{"compound": "IrSi₈ (411) surface", "space_group": "I4/mmm", "method": "ML-DFT-r2SCAN", "work function φ [eV]": 4.8}
{"compound": "Au₂Co₂Cu₂FeMg", "space_group": "P6₃/mmc", "method": "ML-DFT-r2SCAN", "plasma energy ħω_p [eV]": 4.9}